| compound | method | remark | formation energy [eV/atom] |
|---|---|---|---|
| a-SiYScON (18.8 at.% Si, 15.1 at.% Y, 2.9 at.% Sc, 60 at.% O and 3.2 at.% N) | ML-r²SCAN | a learned potential made the glass | -3.25 |
| amorphous germanium tantalum magnesium oxide (Ta/(Ge+Ta+Mg) = 0.26, Mg/(Ge+Ta+Mg) = 0.08) | ML-r²SCAN | a learned potential made the glass | -2.40 |
| a-Ge–Si–As–Te–Se (24 at.% Ge, 29 at.% Si, 14 at.% As, 17 at.% Te and 16 at.% Se) | ML-r²SCAN+D3 | a learned potential made the glass | -0.02 |
| a-ScYON (31.4 at.% Sc, 9.9 at.% Y, 52.3 at.% O and 6.5 at.% N) | ML-r²SCAN | a learned potential made the glass | -3.23 |
| amorphous Y53Si32Sc15 oxide | ML-r²SCAN | a learned potential made the glass | -3.47 |
| a-Ga–Si–As–S (7 at.% Ga, 4 at.% Si, 59 at.% As and 30 at.% S) | ML-r²SCAN+D3 | a learned potential made the glass | -0.10 |
| a-SiMgON (32.3 at.% Si, 4.4 at.% Mg, 51.9 at.% O and 11.4 at.% N) | ML-r²SCAN | a learned potential made the glass | -2.51 |
| a-Ga–Se (24 at.% Ga and 76 at.% Se) | ML-r²SCAN+D3 | a learned potential made the glass | -0.28 |